Estimates, from a fitted model

Each compound, then its ML-estimated elastic constant C44 [GPa]
tellurium disulfide (TeS2) | 19.9
As1.95P0.05Te3 | 23.9
Co3HoP2 | 107
Ba0.97Sr0.03 | 9.5
Tb0.3Ho0.7 | 23.9
Al3O | 57
Co7Li2 | 64
TmCo2Pt2C | 66
Ni0.79Rh0.21 | 124
PtTiV | 75
Cr2K3LiO8 | 13.3
Cr1.5Ga0.5O3 | 113
K3BiF6 | 13.3
Ti0.94N0.06 | 62
AlDy3Fe3 | 31.4
Mn1.75Ca0.25Ga | 62